Machine-learning estimates, not calculations

crystal; space group; case; method; defect-pair binding energy for v_O(+2) + N_i(+2) → v_O–N_i(+4) [eV]
monoclinic HfO2; P21/c; single N interstitial as a nearest neighbour of a vacancy on the O sublattice; ML-predicted HSE06; -0.22